Estimates, from a fitted model

Mg₀.₉₆Mn₀.₀₄O₂H₂ has an ML-estimated stiffness coefficient C13 of approximately 9.1 GPa.